Formula	Symmetry	System	Theory	Remark	Result
Ru₂Si/3C-SiC(001) metal-semiconductor junction	-	-	ML-r2SCAN	-	interface energy 1.6 J/m²
C₁₀H₉NO₃	P1̄	-	ML-r2SCAN+rVV10	-	formation energy -0.3 eV per atom
Nb₂SiO₇	P2	-	ML-HSE06	-	electronic permittivity 4.3
Ge	P63/mmc	dilute As solute	ML-r2SCAN	-	heat of solution from its element 0.2 eV
Y₂Ir₂Sn	Immm	(123) slab	ML-r2SCAN	-	work function 3.7 eV
NbAl₃/diamond(001) metal-semiconductor junction	-	-	ML-r2SCAN	-	interface energy 4.1 J/m²
CaGeO₂(O₂)	P2₁/c	temperature: 300 K	ML-r2SCAN	-	isotopically pure lattice thermal conductivity 2.9 W/(m K)
BaOs₂RhPtC₄	P2	(301̄) slab	ML-r2SCAN	-	surface energy 1.3 J/m²
Ta₂W₄Mo	R3̄m	-	ML-r2SCAN	-	plasma frequency 6.2 eV
Ni₃Sn₄/BeTe(001) metal-semiconductor junction	-	-	ML-r2SCAN with HSE06 band edges	this method failed a lab check	electron barrier 1.8 eV
Sn3Ge5Si2O20	Cmm2	-	ML-r2SCAN	-	hole mass 1.7 m_e
Au (gold)	-	dilute Al dopant	ML-r2SCAN	-	heat of solution from its element -0.8 eV